These calculated values have been blurred a little, so none is exact

When a La_Hf substitution next to the O vacancy in monoclinic HfO2 (P21/c) is calculated with approximate HSE06, the location of ε(+2/+1) above the valence band edge is -0.03 eV.